Values estimated by a neural network (not first-principles results)

VMgSbO6 (#102), 300 K / ML-r2SCAN+U / isotopically pure lattice thermal conductivity 9 W/(m·K)
La3BeAlS7 (#143), N dopant on a S site (N_S) / ML-r2SCAN with HSE06 band edges (remark: further charges may be stable) / acceptor level (-/0) above E_v 0.5 eV
SrLa3Sc2Cu2P4H3 (#129) / ML-DFT-r2SCAN / formation enthalpy -1.1 eV atom⁻¹
MnCu2F8 (#2) / ML-r2SCAN+rVV10 (remark: without LO-TO splitting) / highest phonon wavenumber at q = 0 (without LO–TO splitting) 641 1/cm
Zr4N3 (#123) / ML-DFT-r2SCAN / modulus of elasticity in shear 100 GPa
ScSi in contact with InAlAs2 (001) / ML-DFT-r2SCAN / interface energy -0.1 J/m^2
antiperovskite Sr3GeO (#62) / ML-DFT-r2SCAN / ε_inf 12
Sr4LaMoN4 (#15) / ML-DFT-r2SCAN / modulus of elasticity in shear 20 GPa
β-SnWO4(110) surface, from the bulk band edges / ML-DFT-HSE06 / ionization potential 7.2 eV
Ag4CdGe2S7 (#9) / ML-DFT-r2SCAN (remark: without LO-TO splitting) / highest phonon wavenumber at q = 0 (without LO–TO splitting) 411 1/cm
RbAgICl (#99) / ML-r2SCAN+rVV10 / hole effective mass m_p* 1.1 m₀
Nb4AsP3O20 (#84) / ML-DFT-HSE06 / predicted energy gap 3.9 eV
VCr5InW7 (#223) / ML-r2SCAN, quasi-harmonic to first order / average linear CTE at 300 K (r2SCAN) 6 ppm/K
GaCO(BO3) (#4) / ML-DFT-r2SCAN / ε_s 7
Zr10ON10 (R3m), (10-17) surface / ML-DFT-r2SCAN / surface energy 1.7 J/m^2
Ba2La2O5 (#216) / ML-DFT-r2SCAN / ε_s 18